# A fitted model's guesses for known or invented materials (not simulated directly)

Within ML-HSE06, SrSbO₂Br [Cmcm, #63] is found to have an estimated band gap of 4.0 eV.

Within ML-r2SCAN, Mg₃Ta₃In₃N₇ [R3̄, #148] is found to have a formation energy of -1.0 eV/atom.

Within ML-r2SCAN, Co and In on each other's sites in LaCoIn [P-62m] (charge: 0) is found to have an energy to exchange two nearby atoms of 1.0 eV.

Within ML-r2SCAN+rVV10, CoScO₃ [R3c, #161] is found to have a shear modulus of 104 GPa.

CsRb₂Li₃S₃O₁₂ [P1̄, #2] was studied in ML-HSE06, where its electronic permittivity equals 2.2.

Ca₄CrGeV₂O₁₂ [P1̄, #2] was studied in ML-r2SCAN+U (remark: without LO-TO splitting), where its highest zone-center phonon frequency equals 787 cm-1.

AgSnAsSe₃ [P2₁/m, #11] was studied in ML-r2SCAN and r2SCAN+rVV10, where its electronic permittivity equals 20.

Within ML-r2SCAN, Ca₃₆SnN₁₂Te₁₇ [C2, #5] is found to have an estimated band gap of 0.8 eV.